Estimates, from a fitted model

For each compound: ML-estimated enthalpy of formation [eV/at.]; ML-estimated Debye characteristic temperature [kelvins]; ML-estimated volume modulus [GPa]; ML-estimated atomic volume Ω [Å³]
KGdO$_{2}$: -3.00, 370, 80, 16.69
C3Br5: 0.15, 130, 9, 25.8
K$_{0.2}$Cs$_{0.2}$MoO$_{3}$: -2.08, 310, 51, 14.91
H4BrO4F: -0.48, 260, 15, 11.09
lithium dimolybdate (Li$_{2}$Mo$_{2}$O$_{7}$): -2.14, 350, 40, 12.95
SrC$_{6}$S$_{10}$: -0.12, 210, 14, 21.2
ScI$_{2}$Se$_{2}$Br$_{3}$Bi$_{2}$: -0.93, 140, 22, 31.7
Na5ReS6: -0.99, 240, 26, 21.9
Gd$_{5}$P$_{3}$ (P4/ncc, no. 130): -1.38, 250, 72, 24.7
Zn$_{0.85}$Cd$_{0.15}$Te: -0.58, 210, 48, 28.9
Sr$_{7}$P$_{10}$: -1.07, 320, 49, 25.8
BaAsI$_{3}$Br$_{2}$: -1.09, 120, 13, 38.9
NaMgN: -0.54, 590, 75, 13.60
CoVO$_{4}$: -1.88, 520, 90, 11.34
H$_{4}$O$_{10}$S$_{2}$Si (Fddd, no. 70): -1.63, 440, 33, 10.35
Lu$_{3}$Tl: -0.35, 170, 60, 26.4
LaHO$_{2}$: -2.81, 340, 78, 13.00
AlSe: -0.98, 240, 30, 24.3
MgSe$_{6}$O$_{13}$: -1.09, 300, 36, 14.01
tin(IV) chloride (SnCl$_{4}$): -1.07, 130, 8, 31.7
Ta$_{0.9}$Sc$_{0.1}$Al$_{3}$ (I4/mmm, no. 139): -0.32, 520, 130, 16.06
Si3Sb4O12: -2.26, 400, 44, 14.48
FeBrO: -1.25, 230, 33, 18.41
Na$_{3}$CaCr$_{2}$IO$_{5}$: -2.24, 370, 64, 15.08
Rb$_{2}$Li$_{5}$Fe$_{7}$O$_{14}$: -1.89, 430, 76, 12.84
Sr$_{12}$Ba$_{2}$Sn$_{7}$: -0.68, 190, 27, 38.6
Na2TaTi2O5: -2.66, 540, 160, 10.85
Sc$_{3}$In$_{9}$PbO$_{19}$: -2.32, 430, 170, 12.66
Tl$_{2}$Sb$_{4}$S$_{7}$: -0.35, 170, 22, 26.0
Ca5P4: -1.29, 380, 55, 23.6
nickel monoiodide (NiI): -0.23, 160, 29, 23.9
Cs2TaF7: -3.39, 160, 16, 19.37